# Approximate values from a learned model for real and hypothetical materials

We ran ML-DFT-r2SCAN on a neutral radium vacancy in URaBa$_{2}$O$_{6}$ (space group Fm$\bar{3}$m) (Ra-rich conditions) and found that its defect formation energy is 7.63 eV.
We ran ML-DFT-r2SCAN on a neutral calcium vacancy in orthorhombic perovskite calcium tantalum oxynitride (Ca-rich conditions) and found that its defect formation energy is 6.81 eV.
When a neutral In vacancy in Fe3In3Si2 (space group P-1) (In-rich) is calculated with ML-DFT-r2SCAN, the defect formation energy is 0.69 eV.
We ran ML-DFT-r2SCAN on a neutral barium vacancy in Zn$_{13}$Ba (space group Fm$\bar{3}$c) (Ba-rich conditions) and found that its defect formation energy is 3.32 eV.
We ran ML-DFT-r2SCAN on a neutral nitrogen vacancy in Mo$_{3}$Ni$_{12}$Co$_{2}$Mg$_{2}$N$_{7}$ (space group Pmmm) (N-rich conditions) and found that its defect formation energy is 0.66 eV.
We ran ML-DFT-r2SCAN on a neutral hydrogen vacancy in C$_{14}$H$_{24}$O$_{2}$ (space group P2$_{1}$) (H-rich conditions) and found that its defect formation energy is 1.62 eV.
When a neutral tellurium vacancy in Cs$_{2}$TeAs$_{2}$ (space group Cmc2$_{1}$) (Te-rich conditions) is calculated with ML-r2SCAN+rVV10, the defect formation energy is 1.57 eV.
We ran ML-DFT-r2SCAN on a neutral Au vacancy in YAu (space group Pm-3m) (Au-rich) and found that its defect formation energy is 1.96 eV.